Surrogate-model predictions for materials that may not exist.

Compound  Space group  Theory  Remark  Estimated band gap [eV]
C8H4FeN2O4  Pnma  ML-hybrid DFT (HSE06)  -  2.2
K2PO2As  Cmcm  ML-hybrid DFT (HSE06)  -  3.1
U4Ge4SeS3  I4/mmm  ML-hybrid DFT (HSE06)  -  0.0
PmScSiO5  C2/c  ML-hybrid DFT (HSE06)  4f levels left out  6.3
KYbMo2O8  Pbcn  ML-hybrid DFT (HSE06)  -  4.5
Cs2MoO2S2  P2_1/c  ML-HSE06 with spin-orbit coupling  -  3.4
TlNaCd2Sb2S6  I-42m  ML-hybrid DFT (HSE06)  -  2.4
Rb2ZnSnO4  P2/m  ML-hybrid DFT (HSE06)  -  3.3